# Learned estimates of DFT results for known or invented materials (not simulated directly)

- Ag(111) on BeO(11−20): ML-r2SCAN+rVV10 with HSE06 band edges n-type Schottky barrier height 4.98 eV
- NaTa3O8 [P21/c]: ML-r2SCAN, quasi-harmonic to first order mean linear thermal expansion coefficient at 300 K from r2SCAN 6.6 ppm/K
- Li6La2ScBi3Se8S4 [P4]: ML-r2SCAN+rVV10 m_h* 0.57 m₀
- YTiIr2 [Fm-3m], (111) surface: ML-DFT (r2SCAN) surface formation energy 1.26 J m⁻²
- Fm-3m YH2(110) on I41/amd LuPO4(110): ML-r2SCAN+rVV10 with HSE06 band edges (remark: this method failed a lab check) n-type Schottky barrier height 2.03 eV
- glassy Mg-Al-O (cation ratio Mg:Al = 93:7): ML-DFT (r2SCAN) (remark: a learned potential made the glass) predicted band gap E_g including band-tail states 3.28 eV
- LaC2/ZnO(10-10): ML-DFT (r2SCAN) γ_int -1.89 J m⁻²
- a-SiO2/a-HfO2 interface with Tb–Na oxide interlayer (cation ratio 75:25): ML-DFT (r2SCAN) (remark: a learned potential made the glass; this method failed a lab check; the HfO2 is largely crystalline) ΔVt -0.822 V
- Rb2PbS2 [P21/c]: ML-r2SCAN and r2SCAN+rVV10 high-frequency dielectric constant 4.25
- glassy indium tantalum oxide (In0.7Ta0.3O1.8): ML-r2SCAN with HSE06's shift (remark: a learned potential made the glass; this method failed a lab check) predicted E_Tauc 3.38 eV
- Ca3Y5Zr10Ni3Au3 [P4/m]: ML-DFT (r2SCAN) predicted band gap 0.00 eV
- Hf8InNi3AgRh3 [Pmmn]: ML-DFT (r2SCAN) unscreened plasma frequency 2.82 eV